These calculated values have been blurred a little, so none is exact.

With approximate DFT (r2SCAN), the bulk-to-interface segregation energy ΔE_seg (Al₀.₅Ga₀.₅As bulk reference) for interfacial Zn occupying Al or Ga lattice sites in the Al₀.₅Ga₀.₅As/GaAs(001) heterostructure (at a coverage of 1.56 × 10¹⁴ atoms cm⁻²) is -0.1 eV.
If approximate hybrid DFT (HSE06) is used for Cd in place of Al or Ga at the interface of Al0.25Ga0.75N on GaN(0001) (2.85×10¹⁴ per cm²), the resulting bulk-to-interface segregation energy ΔE_seg (Al₀.₂₅Ga₀.₇₅N bulk reference) is about 0.07 eV.
Turning to substitutional In on Ge or Si sites at the Si₀.₇₅Ge₀.₂₅/Si(110) interface (at a coverage of 1.19 × 10¹⁴ atoms cm⁻²) (remark: the alloy is an ordered stand-in), the approximate DFT (r2SCAN) bulk-to-interface segregation energy ΔE_seg (Si₀.₇₅Ge₀.₂₅ bulk reference) amounts to -0.01 eV.
Modelling the InAs/GaSb(001) heterostructure with an interfacial Sb atom replaced by S (at a coverage of 1.33 × 10¹⁴ atoms cm⁻²) with approximate DFT (r2SCAN), one finds that the bulk-to-interface segregation energy ΔE_seg (GaSb bulk reference) is about -0.32 eV.
In this work, the bulk-to-interface segregation energy ΔE_seg (In₀.₅Al₀.₅P bulk reference) for the In₀.₅Al₀.₅P/In₀.₅Ga₀.₅P(001) heterostructure with an interfacial P atom replaced by Bi (at a coverage of 0.78 × 10¹⁴ atoms cm⁻²) at the approximate DFT (r2SCAN) level is -0.19 eV.
This section concerns interfacial Sn occupying Al or In lattice sites in the In₀.₅Al₀.₅As/InP(001) heterostructure (at a coverage of 0.72 × 10¹⁴ atoms cm⁻²), whose bulk-to-interface segregation energy ΔE_seg (In₀.₅Al₀.₅As bulk reference) in approximate DFT (r2SCAN) is 0.09 eV.
With exchange and correlation described by approximate DFT (r2SCAN), the segregation energy from bulk Ge for Mg in place of Ge or Si at the interface of Ge on Si(110) (0.8×10¹⁴ per cm²) is 0.06 eV.
Within approximate DFT (r2SCAN), the segregation energy from bulk Ge for Bi substituting for Ge at the interface between GaAs and the Ge(001) substrate (at a coverage of 0.78 × 10¹⁴ atoms cm⁻²) comes to about 0.03 eV.
Note on interfacial Ga occupying Al or In lattice sites in the In₀.₅Al₀.₅As/InP(001) heterostructure (at a coverage of 1.43 × 10¹⁴ atoms cm⁻²): bulk-to-interface segregation energy ΔE_seg (In₀.₅Al₀.₅As bulk reference) with approximate hybrid DFT (HSE06) is about -0.03 eV.
Method: approximate DFT (r2SCAN); property: segregation energy from bulk Si; structure: substitutional S on Ge or Si sites at the Si₀.₇₅Ge₀.₂₅/Si(110) interface (at a coverage of 1.19 × 10¹⁴ atoms cm⁻²) (remark: the alloy is an ordered stand-in); value: -0.08 eV.
If you need the bulk-to-interface segregation energy ΔE_seg (GaAs bulk reference) for interstitial F at the Al₀.₅Ga₀.₅As/GaAs(001) interface (at a coverage of 1.56 × 10¹⁴ atoms cm⁻²), approximate DFT (r2SCAN) gives -0.80 eV.
[approximate DFT (r2SCAN)] The bulk-to-interface segregation energy ΔE_seg (GaAs bulk reference) for interfacial Zn occupying Al or Ga lattice sites in the Al₀.₅Ga₀.₅As/GaAs(001) heterostructure (at a coverage of 0.78 × 10¹⁴ atoms cm⁻²) is 0.09 eV.
The segregation energy from bulk Si for substitutional C on Ge or Si sites at the Si₀.₅Ge₀.₅/Si(111) interface (at a coverage of 0.65 × 10¹⁴ atoms cm⁻²) (remark: the alloy is an ordered stand-in), according to approximate DFT (r2SCAN), is about 0.0 eV.
The approximate DFT (r2SCAN) data give the segregation energy from bulk Si for substitutional Se on Ge or Si sites at the Si₀.₅Ge₀.₅/Si(110) interface (at a coverage of 0.6 × 10¹⁴ atoms cm⁻²) (remark: the alloy is an ordered stand-in) as about -0.10 eV.
